All results below come from a machine-learned surrogate that estimates what the named method would give; none is a calculation or measurement. Some random noise has been added.

At the ML-estimated HSE06 level, the binding energy of the complex (neutral defects, energy released on pairing) for Cl on Ge's site next to Mn on Ge's site in diamond-cubic Ge (Fd-3m) is about 1.6 eV.
Using ML-estimated HSE06, we find that the E_bind (positive if bound) for neutral defects for the Au–Sc complex (Au_i–Sc_Si) in zinc-blende SiGe (ordered alloy) is about 2.09 eV.
Going by ML-estimated HSE06, the complex binding energy (energy cost of separating the pair) for neutral pair from neutral constituents for the (Ru_i–Sn_Ge) defect complex in zinc-blende Si0.5Ge0.5 (an ordered alloy) should be about 0.3 eV.
For the stepwise interstitial binding energy of the complex formed when a single S interstitial joins the dopant-decorated vacancy B3V in Ge (germanium) (remark: all defects neutral), ML-estimated HSE06 yields about 4.3 eV.
The ML-estimated HSE06 value of the binding energy (positive if they attract) (between neutral defects) for a substitutional phosphorus atom neighboring a substitutional tellurium atom (P_Ge–Te_Ge) in α-germanium is 1.0 eV.
With the ML-estimated HSE06 functional, the total vacancy-dopant binding energy for a vacancy decorated with two Ge and two Al on adjacent substitutional sites in elemental silicon (remark: all defects neutral) works out to 3.5 eV.
